Estimates for ideal, clean interfaces

Within surrogate r2SCAN+rVV10, HfTe$_5$(010) on a Pt$_3$Te$_4$(0001) substrate is found to have a work of separation of 0.29 J/m².
a Na(110) coating on scheelite-type SrMoO$_4$(001) was studied in surrogate r2SCAN+rVV10 (remark: this method failed a lab check: a work of adhesion's change between two substrates), where its work of separation equals 0.51 J/m².
Within surrogate r2SCAN+rVV10, a CuPd(110) coating on Co-terminated FeSi-type CoSi(111) (remark: this method has passed no lab check, and failed one on pairs that react) is found to have a work of separation of 3.4 J/m².
Within surrogate r2SCAN+rVV10, Ta$_2$C(01-11) on a Rh(111) substrate is found to have a work of separation of 4.99 J/m².
Within surrogate r2SCAN+rVV10, TiAl$_3$(001) on a BaHCl(101) substrate (remark: this method failed a lab check: work of separation) is found to have a work of separation of 0.99 J/m².
TiSe(10-10) on a TiO$_2$(100) [P4$_2$/mnm] substrate was studied in surrogate r2SCAN+rVV10 (remark: this method failed a lab check: work of separation), where its work of separation equals 0.88 J/m².
Within surrogate r2SCAN+rVV10, I4/mmm Ba4As2O(110) on Immm CsO(010) is found to have a work of separation of 0.47 J/m².
Hf$_2$S(10-12) on a monoclinic ZrO$_2$(11-1) substrate was studied in surrogate r2SCAN+rVV10 (remark: this method failed a lab check: work of separation), where its work of separation equals 2.22 J/m².